Estimates for ideal, clean interfaces

ML-predicted r2SCAN+rVV10 gives the Y3Ge5 (010) [Fdd2]/Ni3N (10-11) [P6322] interface an ideal work of separation (W_sep) of 3.34 J m⁻².
ML-predicted r2SCAN+rVV10 predicts that the interface between Au (111) and Li3PO4 (110) (remark: this method failed a lab check: a work of adhesion's change between two substrates) has a separation work of 0.48 J m⁻².
ML-predicted r2SCAN+rVV10 predicts that the ThGe (100) [Fm-3m]/LaMg (110) [Pm-3m] interface has an ideal work of separation (W_sep) of 1.72 J m⁻².
ML-predicted r2SCAN+rVV10 gives the Co2Al9 (001) [P21/c]/BeSe (110) [F-43m] interface (remark: this method failed a lab check: work of separation) an ideal work of separation (W_sep) of 0.8 J m⁻².
ML-predicted r2SCAN+rVV10 predicts that P4/mmm NbRu(110) on P63mc CdS(11-20) (remark: this method failed a lab check: work of separation) has an ideal work of separation (W_sep) of 2.2 J m⁻².
ML-predicted r2SCAN+rVV10 predicts that Fm-3m CaF2(111) on R-3m RbLuS2(0001) has an ideal work of separation (W_sep) of 0.19 J m⁻².
ML-predicted r2SCAN+rVV10 predicts that the TaSi2 (10-10) [P6422]/Pt2Si (100) [I4/mmm] interface has an ideal work of separation (W_sep) of 3.16 J m⁻².
ML-predicted r2SCAN+rVV10 gives the LaAlO3 (11-20) [R-3c]/RbHoO2 (10-14) [R-3m] interface an ideal work of separation (W_sep) of 1.09 J m⁻².